Learned estimates of DFT results for real and hypothetical materials.

Within ML-DD-r2SCANH, orthorhombic N4S3 (Pnma, No. 62) is found to have a difference between the lowest direct and fundamental band gaps (E_dir − Eg) in DD-r2SCANH of 0.03 eV.
Within ML-DD-r2SCANH with spin-orbit coupling, monoclinic Ga4Si2Hg6S15 (P2/c, No. 13) is found to have a difference between the lowest direct and fundamental band gaps (E_dir − Eg) in DD-r2SCANH of 0.05 eV.
rhombohedral Ba2PCl (R-3m, No. 166) was studied in ML-DD-r2SCANH with spin-orbit coupling, where its difference between the lowest direct and fundamental band gaps (E_dir − Eg) in DD-r2SCANH equals 0.01 eV.
Tl2Zn3SnHg4S6O4 (I-42m) was studied in ML-DD-r2SCANH with spin-orbit coupling, where its difference between the lowest direct and fundamental band gaps (E_dir − Eg) in DD-r2SCANH equals 0.03 eV.
Sr4Y6WO16 (I-43m) was studied in ML-DD-r2SCANH with spin-orbit coupling, where its difference between the lowest direct and fundamental band gaps (E_dir − Eg) in DD-r2SCANH equals 0.01 eV.
hexagonal CsC6O3NH4 (P-6m2, No. 187) was studied in ML-DD-r2SCANH with spin-orbit coupling, where its difference between the lowest direct and fundamental band gaps (E_dir − Eg) in DD-r2SCANH equals 0.03 eV.
Within ML-DD-r2SCANH with spin-orbit coupling, monoclinic AlAg3O6 (C2/m, No. 12) is found to have a difference between the lowest direct and fundamental band gaps (E_dir − Eg) in DD-r2SCANH of 0.23 eV.
orthorhombic Hf(SnN2)2 (Aem2, No. 39) was studied in ML-DD-r2SCANH with spin-orbit coupling, where its difference between the lowest direct and fundamental band gaps (E_dir − Eg) in DD-r2SCANH equals 0.01 eV.
Within ML-DD-r2SCANH with spin-orbit coupling, RbSr3Mg6SbO12 (R-3) is found to have a difference between the lowest direct and fundamental band gaps (E_dir − Eg) in DD-r2SCANH of 0.06 eV.
Within ML-DD-r2SCANH with spin-orbit coupling, monoclinic Na2HfTe3 (C2/m, No. 12) is found to have a difference between the lowest direct and fundamental band gaps (E_dir − Eg) in DD-r2SCANH of 0.34 eV.
tetragonal CaYInTe4 (I-4, No. 82) was studied in ML-DD-r2SCANH with spin-orbit coupling, where its difference between the lowest direct and fundamental band gaps (E_dir − Eg) in DD-r2SCANH equals 0.18 eV.
monoclinic Cs4AgSnPo2Cl15 (Cm, No. 8) was studied in ML-DD-r2SCANH with spin-orbit coupling, where its difference between the lowest direct and fundamental band gaps (E_dir − Eg) in DD-r2SCANH equals 0.11 eV.
monoclinic SnTiO4 (P2/c, No. 13) was studied in ML-DD-r2SCANH with spin-orbit coupling, where its difference between the lowest direct and fundamental band gaps (E_dir − Eg) in DD-r2SCANH equals 0.10 eV.
orthorhombic HfTiO4 (P21212, No. 18) was studied in ML-DD-r2SCANH with spin-orbit coupling, where its difference between the lowest direct and fundamental band gaps (E_dir − Eg) in DD-r2SCANH equals 0.02 eV.
Within ML-DD-r2SCANH with spin-orbit coupling, SrBi2Te4 (R-3m) is found to have a difference between the lowest direct and fundamental band gaps (E_dir − Eg) in DD-r2SCANH of 0.00 eV.
orthorhombic Cs2TeO4 (Pnma, No. 62) was studied in ML-DD-r2SCANH, where its difference between the lowest direct and fundamental band gaps (E_dir − Eg) in DD-r2SCANH equals 0.00 eV.
Within ML-DD-r2SCANH with spin-orbit coupling, GeAs2O4 (P21/c) is found to have a difference between the lowest direct and fundamental band gaps (E_dir − Eg) in DD-r2SCANH of 0.12 eV.
monoclinic Cs5Al17P3N3O31 (C2/c, No. 15) was studied in ML-DD-r2SCANH, where its difference between the lowest direct and fundamental band gaps (E_dir − Eg) in DD-r2SCANH equals 0.00 eV.
Within ML-DD-r2SCANH with spin-orbit coupling, orthorhombic KBaHfNbO6 (Pnnm, No. 58) is found to have a difference between the lowest direct and fundamental band gaps (E_dir − Eg) in DD-r2SCANH of 0.01 eV.
triclinic Rb2TeBrClF4 (P-1, No. 2) was studied in ML-DD-r2SCANH with spin-orbit coupling, where its difference between the lowest direct and fundamental band gaps (E_dir − Eg) in DD-r2SCANH equals 0.04 eV.
Ca3HfO5 (P-6c2) was studied in ML-DD-r2SCANH with spin-orbit coupling, where its difference between the lowest direct and fundamental band gaps (E_dir − Eg) in DD-r2SCANH equals 0.00 eV.
Within ML-DD-r2SCANH with spin-orbit coupling, monoclinic Pd3SiO8 (P21/c, No. 14) is found to have a difference between the lowest direct and fundamental band gaps (E_dir − Eg) in DD-r2SCANH of 0.04 eV.
Within ML-DD-r2SCANH with spin-orbit coupling, cubic InCu3Ge4Si3S12 (P-43n, No. 218) is found to have a difference between the lowest direct and fundamental band gaps (E_dir − Eg) in DD-r2SCANH of 0.02 eV.
Ca3Rh2Ge3O12 (Ia-3d) was studied in ML-DD-r2SCANH with spin-orbit coupling, where its difference between the lowest direct and fundamental band gaps (E_dir − Eg) in DD-r2SCANH equals 0.00 eV.
RbCu3Ge4Si3S12 (P-43n) was studied in ML-DD-r2SCANH with spin-orbit coupling, where its difference between the lowest direct and fundamental band gaps (E_dir − Eg) in DD-r2SCANH equals 0.02 eV.
Within ML-DD-r2SCANH with spin-orbit coupling, garnet-type Sr3In2Ge3O12 is found to have a difference between the lowest direct and fundamental band gaps (E_dir − Eg) in DD-r2SCANH of 0.00 eV.
Within ML-DD-r2SCANH with spin-orbit coupling, monoclinic In2P2S6 (Pc, No. 7) is found to have a difference between the lowest direct and fundamental band gaps (E_dir − Eg) in DD-r2SCANH of 0.18 eV.
Li2Mg2V2Si5O15 (P-1) was studied in ML-DD-r2SCANH with spin-orbit coupling, where its difference between the lowest direct and fundamental band gaps (E_dir − Eg) in DD-r2SCANH equals 0.03 eV.
RbNaSi6As6 (Pmc21) was studied in ML-DD-r2SCANH with spin-orbit coupling, where its difference between the lowest direct and fundamental band gaps (E_dir − Eg) in DD-r2SCANH equals 0.05 eV.
Within ML-DD-r2SCANH with spin-orbit coupling, orthorhombic AgCo2InSe4 (Pmn21, No. 31) is found to have a difference between the lowest direct and fundamental band gaps (E_dir − Eg) in DD-r2SCANH of 0.05 eV.
Within ML-DD-r2SCANH with spin-orbit coupling, cubic LiInRh4O8 (F-43m, No. 216) is found to have a difference between the lowest direct and fundamental band gaps (E_dir − Eg) in DD-r2SCANH of 0.00 eV.
CaMgTe2 (Fd-3m) was studied in ML-DD-r2SCANH with spin-orbit coupling, where its difference between the lowest direct and fundamental band gaps (E_dir − Eg) in DD-r2SCANH equals 0.00 eV.